Neural-network predictions for possibly hypothetical materials (not calculations):

C₂₄H₂₀Br₂O₆ (space group P1̄), vacant hydrogen site by ML-HSE06 (remark: further charges may be stable) → E(0/-1) - E_VBM 2.33 eV
In₇Th (110) (space group Fm3̄m) by an ML model of the study of adsorption in HSE06 (starting from r2SCAN's structures) → adsorption energy E_ads of O at the HSE06 level -1.36 eV
amorphous La73Se27 oxide by ML-r²SCAN (remark: a learned potential made the glass) → static k value 19.9
La₅N₆Ni₂Sr (101) (space group P4/mmm) by ML-r²SCAN → surface formation energy 1.00 J/m2